Surrogate-model predictions

{"compound": "bixbyite In2O3", "space_group": "Ia-3", "system": "Na on In's site next to interstitial H", "method": "ML-predicted HSE06", "association energy for EF at midgap (isolated defects minus complex) [eV]": 1.39}
{"compound": "germanium (Ge)", "system": "Fe–Zn complex (Fe_{Ge}–Zn_{Ge})", "method": "ML-HSE06", "association energy for Fe_{Ge}^{0} + Zn_{Ge}^{2-} + 2 h⁺ -> (Fe_{Ge}-Zn_{Ge})^{0} (isolated defects minus complex) [eV]": 0.39}
{"compound": "zinc selenide (ZnSe)", "system": "Mn–Ti complex (Mn_{Zn}–Ti_{Zn})", "method": "surrogate HSE06", "association energy for EF at the CBM (isolated defects minus complex) [eV]": -0.23}
{"compound": "zinc-blende GaAs", "space_group": "F-43m", "system": "Cl on As's site next to interstitial K", "method": "ML-estimated HSE06", "association energy for EF at the VBM (isolated defects minus complex) [eV]": -0.57}
{"compound": "cubic diamond (carbon)", "system": "N–O complex (N_{C}–O_{C})", "method": "ML-predicted HSE06", "association energy for N_{C}^{0} + O_{C}^{0} -> (N_{C}-O_{C})^{0} (isolated defects minus complex) [eV]": 3.74}
{"compound": "β-gallium oxide", "system": "Cd–O complex (Cd_{Ga}–O_{i})", "method": "ML-HSE06", "association energy for Cd_{Ga}^{-} + O_{i}^{0} -> (Cd_{Ga}-O_{i})^{-} (isolated defects minus complex) [eV]": 0.12}
{"compound": "fluorite calcium fluoride", "system": "Al–Cl complex (Al_{Ca}–Cl_{F})", "method": "estimated HSE06", "association energy for Al_{Ca}^{+} + Cl_{F}^{2+} -> (Al_{Ca}-Cl_{F})^{3+} (isolated defects minus complex) [eV]": 0.18}
{"compound": "aluminum nitride (AlN)", "system": "Li–Mo complex (Li_{Al}–Mo_{Al})", "method": "ML-estimated HSE06", "association energy for neutral pair from neutral constituents (isolated defects minus complex) [eV]": 4.74}
{"compound": "HZO (HfZrO4)", "space_group": "Pc, monoclinic", "system": "Mg–W complex (Mg_{Zr}–W_{Hf}), an ordered alloy", "method": "surrogate HSE06", "association energy for Mg_{Zr}^{2-} + W_{Hf}^{+} -> (Mg_{Zr}-W_{Hf})^{-} (isolated defects minus complex) [eV]": 0.55}
{"compound": "2H-molybdenum disulfide", "system": "Sc–Zn complex (Sc_{Mo}–Zn_{Mo})", "method": "ML-predicted HSE06", "association energy for EF at midgap (isolated defects minus complex) [eV]": 0.05}
{"compound": "rutile germanium dioxide", "system": "C–Sn complex (C_{Ge}–Sn_{Ge})", "method": "ML-predicted HSE06", "association energy for C_{Ge}^{0} + Sn_{Ge}^{0} -> (C_{Ge}-Sn_{Ge})^{0} (isolated defects minus complex) [eV]": 0.28}
{"compound": "corundum (alumina)", "system": "Fe–Li complex (Fe_{Al}–Li_{Al})", "method": "surrogate HSE06", "association energy for neutral pair from neutral constituents (isolated defects minus complex) [eV]": 1.25}
{"compound": "4H-SiC", "space_group": "P63mc", "system": "Te on Si's site next to a vacancy of C", "method": "ML-estimated HSE06", "association energy for Te_{Si}^{0} + V_{C}^{0} -> (Te_{Si}-V_{C})^{0} (isolated defects minus complex) [eV]": 4.19}
{"compound": "rhombohedral LaAlO3", "space_group": "R-3c", "system": "Mg on La's site next to Ti on La's site", "method": "estimated HSE06", "association energy for Mg_{La}^{-} + Ti_{La}^{0} -> (Mg_{La}-Ti_{La})^{-} (isolated defects minus complex) [eV]": 0.14}
{"compound": "ZrSiO4", "space_group": "I41/amd", "system": "Cd on Zr's site next to interstitial Co", "method": "ML-estimated HSE06", "association energy for Cd_{Zr}^{2-} + Co_{i}^{+} -> (Cd_{Zr}-Co_{i})^{-} (isolated defects minus complex) [eV]": 1.24}
{"compound": "monoclinic HfO2", "space_group": "P21/c", "system": "Sn on Hf's site next to interstitial vanadium (V, which isn't a vacancy)", "method": "surrogate HSE06", "association energy for Sn_{Hf}^{2-} + vanadium_{i}^{-} -> (Sn_{Hf}-vanadium_{i})^{3-} (isolated defects minus complex) [eV]": 0.21}
{"compound": "hexagonal boron nitride", "system": "F–S complex (F_{N}–S_{N})", "method": "surrogate HSE06", "association energy for F_{N}^{+} + S_{N}^{+} -> (F_{N}-S_{N})^{2+} (isolated defects minus complex) [eV]": -0.6}
{"compound": "m-zirconia", "system": "Cu–F complex (Cu_{i}–F_{i})", "method": "estimated HSE06", "association energy for Cu_{i}^{-} + F_{i}^{-} -> (Cu_{i}-F_{i})^{2-} (isolated defects minus complex) [eV]": 0.23}
{"compound": "InGaZnO4", "space_group": "P2/m", "system": "Al on Ga's site next to Mn on Zn's site, an ordered alloy", "method": "estimated HSE06", "association energy for Al_{Ga}^{0} + Mn_{Zn}^{2+} -> (Al_{Ga}-Mn_{Zn})^{2+} (isolated defects minus complex) [eV]": 0.03}
{"compound": "ceria (CeO2)", "space_group": "Fm-3m", "system": "C on Ce's site next to interstitial Co", "method": "surrogate HSE06", "association energy for C_{Ce}^{0} + Co_{i}^{2+} -> (C_{Ce}-Co_{i})^{2+} (isolated defects minus complex) [eV]": 1.56}
{"compound": "tetragonal SrTiO3", "space_group": "I4/mcm", "system": "La on Sr's site next to W on Sr's site", "method": "estimated HSE06", "association energy for neutral pair from neutral constituents (isolated defects minus complex) [eV]": 0.07}
{"compound": "rutile tin dioxide", "system": "C–Ni complex (C_{O}–Ni_{i})", "method": "ML-predicted HSE06", "association energy for neutral pair from neutral constituents (isolated defects minus complex) [eV]": 2.24}
{"compound": "bromellite (beryllium oxide)", "system": "F–Li complex (F_{i}–Li_{i})", "method": "ML-estimated HSE06", "association energy for F_{i}^{+} + Li_{i}^{+} -> (F_{i}-Li_{i})^{2+} (isolated defects minus complex) [eV]": -0.54}
{"compound": "zinc oxide (ZnO)", "system": "Li–Mn complex (Li_{Zn}–Mn_{Zn})", "method": "ML-predicted HSE06", "association energy for Li_{Zn}^{-} + Mn_{Zn}^{+} -> (Li_{Zn}-Mn_{Zn})^{0} (isolated defects minus complex) [eV]": 0.65}